## ZrAs contact to CdTe(001)
ML-r2SCAN with HSE06 band edges results
remark: this method failed a lab check
electron barrier: 0.47 eV

## Nb3Ga contact to InGaAs2(110)
ML-r2SCAN with HSE06 band edges results
remark: this method failed a lab check
electron barrier: -0.13 eV

## YIr contact to InP(001)
ML-r2SCAN with HSE06 band edges results
remark: this method failed a lab check
electron barrier: 0.08 eV

## Fe contact to β-Ga2O3(001)
ML-r2SCAN with HSE06 band edges results
remark: this method failed a lab check
electron barrier: 0.62 eV